Predictions of a model fitted to DFT for real and hypothetical materials (not calculations)

## Ca1 Hf10 Pd2 (Cmcm, no. 63)
ML-r²SCAN results
Re ε_r at 633 nm wavelength: -2.4

## Ni4 P2 Pd1 Zn4 Zr5 (P1, no. 1)
ML-r²SCAN results
Re ε_r at 633 nm wavelength: 4.1

## In4 Ni1 Ru1 Sr2 (Amm2, no. 38)
ML-r²SCAN results
Re ε_r at 633 nm wavelength: -3.0

## Au1 Ni1 Rh1 Zr1 (Pnma, no. 62)
ML-r²SCAN results
Re ε_r at 633 nm wavelength: 15.3

## Au3 Co1 Sr6 (P3m1, no. 156)
ML-r²SCAN results
Re ε_r at 633 nm wavelength: -6.9

## Al19Zn12Ni10Pt12 (Cm)
ML-r²SCAN results
Re ε_r at 633 nm wavelength: -5.1

## Mn1 O4 Ru1 (I4₁md, no. 109)
ML-r²SCAN+U results
Re ε_r at 633 nm wavelength: 6.2

## B2 Mn1 Ru5 Zr2 (P4/mbm, no. 127)
ML-r²SCAN results
Re ε_r at 633 nm wavelength: 12.1

## Au1 Mg5 (Amm2, no. 38)
ML-r²SCAN results
Re ε_r at 633 nm wavelength: -30.8

## AlIr2 (Fd-3m)
ML-r²SCAN results
Re ε_r at 633 nm wavelength: 3.6

## As2 Ge1 Sn2 (P4̄m2, no. 115)
ML-r²SCAN results
Re ε_r at 633 nm wavelength: 10.5

## B8 Cr1 Os3 (P6₃/mmc, no. 194)
ML-r²SCAN results
Re ε_r at 633 nm wavelength: 5.1

## ordered CoPdSn₀.₂₅Ge₀.₇₅ (Amm2, no. 38)
ML-r²SCAN results
Re ε_r at 633 nm wavelength: -0.4

## B1 Be3 Ni2 (R3̄m, no. 166)
ML-r²SCAN results
Re ε_r at 633 nm wavelength: -1.2

## As3 Ge2 Nd12 P4 S3 (R3m, no. 160)
ML-r²SCAN+rVV10 results
Re ε_r at 633 nm wavelength: 6.1

## Ba2MgAg3Sb4 (P4/mmm)
ML-r²SCAN+rVV10 results
Re ε_r at 633 nm wavelength: 10.4

## Ba2Ni4CuGa3 (P-4m2)
ML-r²SCAN results
Re ε_r at 633 nm wavelength: -5.9

## Sr2Ag3Sc4Sn (P-4m2)
ML-r²SCAN results
Re ε_r at 633 nm wavelength: -2.5

## Ag1 Mn3 Ni7 Zn6 (P1, no. 1)
ML-r²SCAN results
Re ε_r at 633 nm wavelength: -3.9

## C1 Ga2 La2 Ni2 (C2/m, no. 12)
ML-r²SCAN results
Re ε_r at 633 nm wavelength: 0.0

## Co1 Ge1 Re1 (Pnma, no. 62)
ML-r²SCAN results
Re ε_r at 633 nm wavelength: 4.9

## ordered Al₇.₈In₅.₂V₃ (P3̄1m, no. 162)
ML-r²SCAN results
Re ε_r at 633 nm wavelength: 4.2

## HoNi4In (P63mc)
ML-r²SCAN results
Re ε_r at 633 nm wavelength: -7.6

## La2MgTe3 (P4/mmm)
ML-r²SCAN results
Re ε_r at 633 nm wavelength: 2.8

## Al2 La3 Rh4 (C2/m, no. 12)
ML-r²SCAN results
Re ε_r at 633 nm wavelength: 0.8

## ordered Cd₀.₁₂₅Hg₀.₈₇₅Te₀.₈Se₀.₂ (I4̄3m, no. 217)
ML-r²SCAN+rVV10 results
Re ε_r at 633 nm wavelength: 10.7

## Fe1 V2 Yb2 (Immm, no. 71)
ML-r²SCAN results
Re ε_r at 633 nm wavelength: 0.2

## La6 Ni3 P8 Pd1 Pt4 (P4/mmm, no. 123)
ML-r²SCAN results
Re ε_r at 633 nm wavelength: 4.2

## VNi3Zn2 (P4/mmm)
ML-r²SCAN results
Re ε_r at 633 nm wavelength: -6.4

## Au1 Ca8 Pt1 Sc6 Zn4 (P4/mmm, no. 123)
ML-r²SCAN results
Re ε_r at 633 nm wavelength: -6.4

## Ag2 La4 Pt1 Rh1 (P2/m, no. 10)
ML-r²SCAN results
Re ε_r at 633 nm wavelength: -7.2

## Mg2 Ni3 Ru1 (P6₃/mmc, no. 194)
ML-r²SCAN results
Re ε_r at 633 nm wavelength: -7.4